Neural-network predictions:

non-crystalline Bi32Se68 was studied in ML-r²SCAN+rVV10 (remark: a learned potential made the glass), where its dens. equals 6.00 g/cm3.
Within ML-r2SCAN meta-GGA, the In2AlP3(1 3 0) surface [Cmc21] (from the bulk band edges) is found to have an ionization energy of 5.55 eV.
Within ML-r2SCAN meta-GGA, the (010) surface of Ba3Sr2Ag10Pd5 [Pmmn] is found to have an Ead of F using r²SCAN of -2.32 eV.
The In_As–As_In double antisite in InAsO4 (indium arsenate) [P21/c] (charge: 0) was studied in ML-r2SCAN meta-GGA, where its energy cost of swapping two nearby atoms equals 3.95 eV.
The (10-11) surface of La2CoFeO6 [R-3] (from the bulk band edges) was studied in ML-r²SCAN+U, where its ionization energy equals 4.48 eV.
BaMg2Sn [Cmcm] was studied in ML-r2SCAN meta-GGA, where its bulk modulus equals 31.7 GPa.
Co3Ge3Mo3As3Pd2Ru10 [Cmmm] was studied in ML-r2SCAN meta-GGA, where its predicted band-gap energy equals 0.00 eV.
Within ML-r²SCAN, quasi-harmonic to first order, ScNbO4 [P2/c] is found to have a direction-averaged linear expansion coefficient αL(300 K) computed with the r2SCAN functional of 4.9 ppm/°C.
Within ML-r2SCAN meta-GGA, InGaP2(110) contacted by Ti2Pd is found to have an interfacial energy of -0.24 J/m².
non-crystalline (HfO2)0.782(La2O3)0.117(BaO)0.101 was studied in ML-r2SCAN meta-GGA (remark: a learned potential made the glass), where its static dielectric constant equals 19.3.
ZnInCrS4 [Imma] was studied in ML-r2SCAN meta-GGA, where its electron effective mass m* equals 0.87 m_e.
Within ML-r2SCAN meta-GGA, Ti4ZnGeN2 [C2/c] is found to have a ħω_p of 3.13 eV.
the NaPtPaS3(0 1 0) surface [Cmcm] (from the bulk band edges) was studied in ML-r2SCAN meta-GGA, where its ionization energy equals 3.53 eV.
Within ML-r²SCAN+rVV10 with HSE06 band edges, a body-centered tetragonal In(101) contact on monoclinic SrSiO3(11-1) (remark: this method failed a lab check) is found to have an n-SBH of 1.84 eV.
monolayer GaTe on Ti2CCl2 was studied in ML-r²SCAN+rVV10 with HSE06 band edges (remark: this method failed a lab check), where its n-SBH equals 1.13 eV.
Within ML-r2SCAN meta-GGA, TlGa31O48 [P1] (remark: without LO-TO splitting) is found to have a top zone-centre optical mode of 752 1/cm.